Surrogate-model predictions

Crystal & Symmetry & System & Theory & Remark & (3-/2-) level relative to the valence band maximum [eV] \\
\hline
HfO2 & Pca21 & Na on Hf's site next to W on Hf's site & ML-predicted hybrid DFT (HSE06) & shallow levels aren't counted & 4.12 \\